Output of a DFT surrogate for possibly hypothetical materials (not simulated directly).

According to ML-r²SCAN, Li5Sc2Ga3P8C10N12 (Pbcn) has an effective mass of holes of 1.65 m_0. According to ML-r2SCAN+rVV10 with HSE06 band edges, a monoclinic NbSb2 (20-1) contact on tetragonal Ga2Te5 (121) (remark: this method failed a lab check) has a barrier height Φ_Bn of 0.80 eV. At the ML-r2SCAN+U level, NaSr3FeO6 (R-3c) (remark: without LO-TO splitting) shows a highest Γ-point phonon frequency of 593 cm^-1. According to ML-r²SCAN, YInSi (Pnma) (remark: without LO-TO splitting) has a highest Γ-point phonon frequency of 336 cm^-1.